Machine-learning estimates, not calculations

| Compound | Symmetry | System | Method | Result |
|---|---|---|---|---|
| rutile SnO2 | P42/mnm | Si on the Sn sublattice with a vacancy on the Sn sublattice as its nearest neighbour | ML-estimated HSE06 | neutral complex dissociation energy 1.09 eV |
| zircon-type HfSiO4 | - | single C atom replacing O and La substituting for Hf on neighbouring sites | ML-estimated HSE06 | energy lowering upon pairing, C_O(-2) + La_Hf(-1) → C_O–La_Hf(-3) -0.88 eV |
| 3C-SiC | F-43m | calcium on the carbon site paired with a phosphorus atom occupying a silicon site | estimated HSE06 | binding energy (positive if they attract) (Ca_C(+1) + P_Si(+1) → Ca_C–P_Si(+2)) 0.79 eV |
| α-Ge | - | interstitial Li in the first coordination shell of the Sb-on-Ge substitution | ML-HSE06 | binding energy of the 0 complex -0.08 eV |
| wurtzite beryllium oxide | P6$_3$mc, #186 | pair made of interstitial vanadium and a K dopant on a Be site | ML-HSE06 | binding energy of the complex (energy released on pairing) for Fermi level at the valence band maximum -0.21 eV |
| monoclinic ZrO2 | P21/c | Zn_Zr substitution next to an extra, interstitial hydrogen atom | surrogate HSE06 | energy released by the reaction Zn_Zr(-2) + H_i(+1) → Zn_Zr–H_i(-1) 1.08 eV |
| sphalerite ZnTe | - | nitrogen in place of one tellurium atom paired with strontium in place of one zinc atom | ML-HSE06 | complex binding energy, N_Te(-1) + Sr_Zn(0) → N_Te–Sr_Zn(-1) 0.62 eV |
| HfO2 | Pca21 | Sr occupying one Hf site with a single In atom replacing Hf as its nearest neighbour | ML-estimated HSE06 | binding energy (positive if they attract) (Fermi level at the conduction band's bottom) -0.25 eV |